monoclinic LiIn(BH<sub>4</sub>)<sub>4</sub> (C2/c, monoclinic) was studied in ML-r2SCAN and r2SCAN+rVV10, where its highest polar LO phonon frequency equals 2733 cm^-1.

Within ML-r2SCAN, monoclinic La<sub>3</sub>Bi<sub>3</sub>Te<sub>2</sub>O<sub>9</sub> (Cm, monoclinic) is found to have a highest polar LO phonon frequency of 636 cm^-1.

Within ML-r2SCAN+U and HSE06, monoclinic TlBa<sub>2</sub>AcF<sub>8</sub> (C2/c, monoclinic) is found to have a highest polar LO phonon frequency of 382 cm^-1.

Y2GeO5 (C2/c) was studied in ML-r2SCAN, where its highest polar LO phonon frequency equals 850 cm^-1.

monoclinic Ba<sub>2</sub>CaMn<sub>3</sub>Ge<sub>6</sub>O<sub>18</sub> (C2/c, monoclinic) was studied in ML-r2SCAN+U and HSE06, where its highest polar LO phonon frequency equals 879 cm^-1.

orthorhombic CoOF (Pmn2<sub>1</sub>, orthorhombic) was studied in ML-r2SCAN+U and HSE06, where its highest polar LO phonon frequency equals 778 cm^-1.

Within ML-r2SCAN+rVV10 and r2SCAN, Cd4BeTe5 (R3m) is found to have a highest polar LO phonon frequency of 410 cm^-1.

Within ML-r2SCAN, tetragonal La<sub>2</sub>VO<sub>4</sub>(PO<sub>4</sub>) (I-4m2, tetragonal) is found to have a highest polar LO phonon frequency of 1084 cm^-1.

monoclinic PrTeS (C2/m, monoclinic) was studied in ML-r2SCAN+rVV10 and r2SCAN, where its highest polar LO phonon frequency equals 292 cm^-1.

Cs3NaCr2O8 (P-3m1) was studied in ML-r2SCAN, where its highest polar LO phonon frequency equals 995 cm^-1.

orthorhombic KCaVO<sub>4</sub> (Pnma, orthorhombic) was studied in ML-r2SCAN, where its highest polar LO phonon frequency equals 957 cm^-1.

monoclinic Ca<sub>4</sub>LaO(BO<sub>3</sub>)<sub>3</sub> (Cm, monoclinic) was studied in ML-r2SCAN, where its highest polar LO phonon frequency equals 1367 cm^-1.

Ba2SiSe2S2 (P-1) was studied in ML-r2SCAN and r2SCAN+rVV10, where its highest polar LO phonon frequency equals 545 cm^-1.

Within ML-r2SCAN+U+rVV10 and HSE06, triclinic Na<sub>20</sub>Fe<sub>5</sub>S<sub>6</sub>O<sub>9</sub> (P-1, triclinic) is found to have a highest polar LO phonon frequency of 633 cm^-1.

Within ML-r2SCAN, hexagonal Sr<sub>3</sub>(BO<sub>3</sub>)As (P6<sub>3</sub>/mmc, hexagonal) is found to have a highest polar LO phonon frequency of 1296 cm^-1.

Within ML-r2SCAN, Ac2O2Te (P-3m1) is found to have a highest polar LO phonon frequency of 449 cm^-1.

orthorhombic AgAlZrS<sub>4</sub> (Imma, orthorhombic) was studied in ML-r2SCAN, where its highest polar LO phonon frequency equals 402 cm^-1.

triclinic Mn<sub>2</sub>WF<sub>8</sub> (P-1, triclinic) was studied in ML-r2SCAN+U+rVV10 and HSE06, where its highest polar LO phonon frequency equals 642 cm^-1.

monoclinic Cu<sub>3</sub>Ag<sub>6</sub>Se<sub>2</sub>S<sub>4</sub>O<sub>24</sub> (Cc, monoclinic) was studied in ML-r2SCAN, where its highest polar LO phonon frequency equals 1181 cm^-1.

Within ML-r2SCAN and r2SCAN+rVV10, monoclinic In<sub>6</sub>Se<sub>2</sub>S<sub>2</sub>O<sub>5</sub> (Cc, monoclinic) is found to have a highest polar LO phonon frequency of 656 cm^-1.

orthorhombic AcSbO<sub>4</sub> (Cmmm, orthorhombic) was studied in ML-r2SCAN+U and HSE06, where its highest polar LO phonon frequency equals 751 cm^-1.

triclinic C<sub>6</sub>H<sub>4</sub>La<sub>2</sub>N<sub>2</sub>PS (P1, triclinic) was studied in ML-r2SCAN+rVV10 and HSE06, where its highest polar LO phonon frequency equals 3132 cm^-1.

Within ML-r2SCAN+rVV10 and r2SCAN, rhombohedral RbHoS<sub>2</sub> (R-3m, rhombohedral) is found to have a highest polar LO phonon frequency of 297 cm^-1.

Within ML-r2SCAN and r2SCAN+rVV10, CaMg5Sb4 (P21) is found to have a highest polar LO phonon frequency of 281 cm^-1.